Rough figures, taken from calculations and perturbed at random

approximate HSE06 run on monoclinic HfO2 (P21/c), Sc at a Hf site next to Ti replacing a Hf atom (remark: the host may rearrange around Sc_Hf(+1)) finished: complex binding energy, Sc_Hf(+1) + Ti_Hf(+1) → Sc_Hf–Ti_Hf(+2) = -0.14 eV
approximate HSE06 run on β-Ga2O3, N at an O site next to Zn on the Ga site finished: binding energy (positive if they attract) (N_O(+1) + Zn_Ga(-1) → N_O–Zn_Ga(0)) = 0.62 eV
approximate HSE06 run on 4H-SiC (P63mc), oxygen atom occupying a carbon site next to a fluorine interstitial finished: binding energy with the Fermi level at the valence band's top = 0.71 eV
approximate HSE06 run on wurtzite AlN (P63mc), Sc on Al's site next to a vacancy of Al (remark: Sc_Al–v_Al can rearrange into a lower defect; v_Al can rearrange into a lower defect) finished: binding energy of the complex formed via Sc_Al(0) + v_Al(-1) → Sc_Al–v_Al(-1) = 0.74 eV